## tetragonal Cs2PtTe8Se8 (No. 117)
ML-r²SCAN+rVV10 results
modulus of rigidity: 8.3 GPa

## monoclinic magnesium mercury calcium selenide MgHgCa2Se4 (No. 12)
ML-r²SCAN+rVV10 results
modulus of rigidity: 26.7 GPa

## Mn15P4Rh8 (I4/mmm)
ML-DFT (PBEsol) results
modulus of rigidity: 98 GPa

## rhombohedral Y2GdGe12O4 (No. 166)
ML-DFT (r2SCAN) results
modulus of rigidity: 55 GPa

## monoclinic copper nickel hafnium oxide CuNiHfO4 (No. 13)
ML-r²SCAN+U results
modulus of rigidity: 61 GPa

## Tm2Te4SO14 (P-1)
ML-DFT (r2SCAN) results
modulus of rigidity: 30.5 GPa

## tetragonal Ti-Pd-Au compound Ti3PdAu (No. 107)
ML-DFT (r2SCAN) results
modulus of rigidity: 56 GPa

## rhombohedral ThFePN (No. 155)
ML-DFT (r2SCAN) results
modulus of rigidity: 66 GPa

## tetragonal lanthanum calcium fluoride LaCaF4 (No. 123)
ML-DFT (r2SCAN) results
modulus of rigidity: 38.3 GPa

## MgHf2ZnAl8 (Pmm2)
ML-DFT (r2SCAN) results
modulus of rigidity: 65 GPa

## tetragonal chromium niobium oxide Cr2NbO2 (No. 139)
ML-DFT (r2SCAN) results
modulus of rigidity: 93 GPa

## Zn6As3IrPd3 (P21/c)
ML-DFT (r2SCAN) results
modulus of rigidity: 34.9 GPa